Calculated results with some random noise added

* cuprite (Cu2O), interstitial H with Cl at a site normally held by O as its nearest neighbour: approximate HSE06 binding energy when E_F lies at mid-gap 1.52 eV
* bulk hexagonal BN, diffusing Li interstitials in the +1 charge state: approximate HSE06 long-range migration barrier (within the (0 0 1) plane) 0.72 eV
* polar orthorhombic HfO2, Mg_Hf-V_O complex: approximate HSE06 fixed-charge binding energy (q = -2) 0.2 eV
* zinc-blende AlAs, Si_Al substitutional defect with the Si_Al substitutional defect as its nearest neighbour: approximate HSE06 binding energy (Fermi level at mid-gap) -0.53 eV